Machine-learning estimates, not calculations

When a cubic Pd₃Sn(111)/orthorhombic GdScO₃(110) stack is calculated with estimated r2SCAN+rVV10 (remark: this method failed a lab check: work of separation), the work of separation is 1.1 J/m².
We ran estimated r2SCAN+rVV10 on Ru(0001)/MoC(101̄1) (tungsten carbide type) (remark: this method has passed no lab check, and failed one on pairs that react) and found that its work of separation is 4.7 J/m².
When a tetragonal Pt₃Ge(112)/face-centered cubic Pt(111) stack is calculated with estimated r2SCAN+rVV10, the work of separation is 3.3 J/m².
We ran estimated r2SCAN+rVV10 on a tetragonal SrNb₄O₆(001)/D019 Ti₃Al(0001) stack and found that its work of separation is 2.1 J/m².
When P63/mmc V2AlC(0001) on Fd-3m MgAl2O4(111) is calculated with estimated r2SCAN+rVV10 (remark: this method failed a lab check: work of separation), the work of separation is 3.1 J/m².